Properties predicted by machine learning for materials that may not exist

hexagonal BaRu₂Al₉ (space group P6/mmm)
functional: ML-r²SCAN
bulk modulus: 84 GPa

CuP2 (space group P21/c), (10-2) surface
functional: ML-r²SCAN
adsorption energy of H by r2SCAN: -0.28 eV

orthorhombic Si₂N₂O(010) grown on SrAl₂O₄(0001) [P6₃22]
functional: ML-r²SCAN+rVV10
remark: this method failed a lab check
work of separation: 2.99 J/m²

AlAs0.1875Sb0.8125/AlSb on InP(001)
functional: ML-HSE06 with spin–orbit coupling
remark: this method failed a lab check
electron barrier from the first layer into the second: -0.03 eV

triclinic Li₂Ti₁₂O₂₅ (space group P1)
functional: ML-HSE06
formation energy: -3.13 eV per atom

SrMgPd2Ga2 (space group P-3m1)
functional: ML-r²SCAN
formation energy: -0.69 eV per atom

orthorhombic Ru₅Si₃(100) grown on bcc W(110)
functional: ML-r²SCAN+rVV10
remark: this method failed a lab check
work of separation: 5.39 J/m²

glassy Si₀.₅₈La₀.₃₇Sr₀.₀₅O₁.₇₆₅
functional: an ML model of a learned potential
density: 4.06 g/cm³

single-layer PtSe₂ in contact with Cr(110)
functional: ML-r²SCAN+rVV10
unrelaxed work of separation: 2.25 J/m²

glassy Hf₀.₄₃W₀.₃₁Si₀.₂₆O₂.₃₁
functional: ML-r²SCAN+rVV10
remark: a learned potential made the glass
density: 5.95 g/cm³

BaSr4MgSnTe4 (space group P4/nmm)
functional: ML-r²SCAN
estimated band gap: 0.00 eV

PdCu on InAlAs2(001)
functional: ML-r²SCAN
interface energy: 0.11 J/m²

single-layer PtS₂ in contact with As(0001)
functional: ML-r²SCAN+rVV10
unrelaxed work of separation: 0.28 J/m²

tetragonal ThAgAsO (space group P4/nmm)
functional: ML-G0W0 with spin-orbit coupling
estimated band gap: 0.54 eV

orthorhombic Cr₂S₂BrF (space group Cmcm)
functional: ML-r²SCAN+rVV10
estimated band gap: 0.90 eV

cubic CsH(100)/rhombohedral Sr₃P₂O₈(011̄2) stack
functional: ML-r²SCAN+rVV10 with HSE06 band edges
valence offset (film less substrate): 2.81 eV

tetragonal Cu₂ZnGeSe₄(001)/tetragonal Bi₂O₂Se(101) stack
functional: ML-r²SCAN+rVV10 with HSE06 band edges
valence offset (film less substrate): 0.55 eV

orthorhombic Ag₂CdSiTe₂S₂ (space group Fmm2), neutral Ag monovacancy (V_Ag), μ_Ag at the Ag-rich limit
functional: ML-r²SCAN+rVV10
formation energy: 0.14 eV

BeAlAsTe (space group Pmn21)
functional: ML-HSE06
estimated band gap: 2.37 eV

orthorhombic Ca₂LaPd (space group Pnma)
functional: ML-r²SCAN
estimated band gap: 0.00 eV

bilayer Bi₂TeS₂
functional: ML-r²SCAN+rVV10
remark: this method failed a lab check
work of separation: 0.278 J/m²

Ca4Y2HgGeCO12 (space group P-1), at 300 K
functional: ML-r²SCAN
isotopically pure lattice thermal conductivity: 2.17 W/(m K)

orthorhombic Li₃ScGa₂C₃(100) surface (space group Imm2)
functional: ML-r²SCAN
ionization potential: 3.28 eV

tetragonal W₃PdB₃ (space group P4̄2m), neutral W monovacancy (V_W), μ_W at the W-rich limit
functional: ML-r²SCAN
formation energy: 1.28 eV